Surrogate-model predictions

α-quartz silicon(IV) oxide (P3_221), (Cu_Si–C_O) defect complex; surrogate HSE06; binding energy of the complex (positive = bound) for C_O^-2 + Cu_Si^-3 -> (C_O-Cu_Si)^-5 -3.18 eV
argutite (germanium(IV) oxide), (Si_Ge–Be_Ge) defect complex; ML-predicted HSE06; binding energy of the complex (positive = bound) for Be_Ge^+1 + Si_Ge^0 -> (Be_Ge-Si_Ge)^+1 0.38 eV
anatase TiO2 (I41/amd), Ge on Ti's site next to Zr on Ti's site; ML-estimated HSE06; binding energy of the complex (positive = bound) for Ge_Ti^0 + Zr_Ti^0 -> (Ge_Ti-Zr_Ti)^0 -0.01 eV
zinc-blende boron monoarsenide (F-43m), diffusion of the Be_B-V_B complex, 4- charge state; ML-r²SCAN; migration barrier 3.3 eV
baddeleyite (zirconium(IV) oxide), (Sr_Zr–P_Zr) defect complex; surrogate HSE06 (remark: shallow levels aren't counted); (+1/−1) thermodynamic transition level below the conduction band edge 3.85 eV
A-type lanthanum sesquioxide, (S_O–Ag_La) defect complex; ML-predicted HSE06 (remark: shallow levels aren't counted); (0/−2) thermodynamic transition level above the valence band edge 2.37 eV
cubic scandium sesquioxide (Ia-3), (Co_i–F_O) defect complex; ML-predicted HSE06; binding energy of the complex (positive = bound) for neutral defects 0.7 eV
MgO (Fm-3m), B on Mg's site next to Cd on Mg's site; ML-predicted HSE06 (remark: shallow levels aren't counted); (−1/−2) thermodynamic transition level below the conduction band edge 0.24 eV
4H-SiC (P63mc), Sn on C's site next to interstitial F; ML-predicted HSE06; binding energy of the complex (positive = bound) for n-type limit, EF = Ec 0.51 eV
ferroelectric orthorhombic hafnium(IV) oxide, (Na_i–Be_i) defect complex; estimated HSE06 (remark: shallow levels aren't counted); (+1/−1) thermodynamic transition level above the valence band edge 5.19 eV
HfZrO4 (Pc), Cd on Hf's site next to La on Zr's site, an ordered alloy; surrogate HSE06; binding energy of the complex (positive = bound) for Cd_Hf^+1 + La_Zr^+1 -> (Cd_Hf-La_Zr)^+2 0.73 eV
CuAu-I ordered In0.5Ga0.5As (P-4m2), (Mg_In–Li_Ga) defect complex, alloy in an ordered configuration; ML-estimated HSE06; binding energy of the complex (positive = bound) for Li_Ga^0 + Mg_In^-1 -> (Li_Ga-Mg_In)^-1 0.09 eV
C (Fd-3m), interstitial Cu next to interstitial F; surrogate HSE06; binding energy of the complex (positive = bound) for EF = Ev + Eg/2 1.68 eV
zircon-type hafnium(IV) silicate (I4_1/amd), Sb_i migration, 5+ charge state; ML-r²SCAN; migration barrier 2.17 eV
θ-aluminum(III) oxide (C2/m), N_i migration, 1+ charge state; ML-estimated r²SCAN; migration barrier 1.74 eV
zinc-blende gallium monoarsenide (F-43m), (Ta_Ga–Nb_Ga) defect complex; ML-estimated HSE06; binding energy of the complex (positive = bound) for neutral defects 0.29 eV
rutile SnO2 (P42/mnm), C on O's site next to Ga on Sn's site; surrogate HSE06 (remark: shallow levels aren't counted); (+3/+1) thermodynamic transition level above the valence band edge 2.05 eV
wurtzite aluminium nitride, (Ni_i–N_i) defect complex; ML-HSE06 (remark: shallow levels aren't counted); (+1/0) thermodynamic transition level above the valence band edge 2.46 eV
cubic diindium trioxide, (C_i–Ca_In) defect complex; ML-HSE06; binding energy of the complex (positive = bound) for Ca_In^-1 + C_i^+4 -> (Ca_In-C_i)^+3 2.59 eV
sphalerite zinc telluride, (H_i–Sc_Zn) defect complex; surrogate HSE06; binding energy of the complex (positive = bound) for EF = Ev + Eg/2 0.73 eV
β-trisilicon tetranitride (P6_3/m), Cr_i migration, 3+ charge state; estimated HSE06; migration barrier 0.54 eV
tetragonal strontium titanium trioxide, (Cl_i–Fe_Ti) defect complex; estimated HSE06; binding energy of the complex (positive = bound) for EF = Ev + Eg/2 0.32 eV
boron nitride (BN) (F-43m), (V_B–In_B) defect complex; ML-HSE06 (remark: shallow levels aren't counted); (−1/−2) thermodynamic transition level above the valence band edge 3.09 eV
hcp titanium (P6_3/mmc), diffusion of the S_Ti-V_Ti complex; ML-predicted r²SCAN; migration barrier 1.13 eV